Approximate values: calculated results with some random noise added.

The approximate HSE06 functional places the relative energy of an interstitial in bulk germanium (main interface site as zero) for O as an interstitial at the interface of GaAs on Ge(001) (1.55×10¹⁴ per cm²) (remark: a nearly equal site gives another shift) at 0.12 eV.
The E_m (3D) obtained with approximate HSE06 for arsenic-vacancy-assisted migration of arsenic-site tellurium in zinc blende aluminum arsenide (No. 216, 2+ charge state) (remark: The guest and the vacancy have formal charges of one sign, so they may repel, and be kept together only by the definition) is about 2.5 eV.
The predicted electron Schottky barrier for Os/4H-SiC (000-1) (remark: this method failed its lab check), using approximate r2SCAN with HSE06 band edges, is about 1.05 eV.
When tetragonal TaAs (101) with a bcc Mo (110) overlayer is treated with approximate r2SCAN+rVV10, the interface separation energy is about 4.14 J m-2.
The approximate HSE06 value of the energy on the substitutional site in the first atomic layer of Ge relative to the main interface site for the Br interstitial at the interface between GaAs and the Ge(110) substrate (areal density 1.46 × 10¹⁴ cm⁻²) (remark: another sort of site lies lower) is about -0.1 eV.
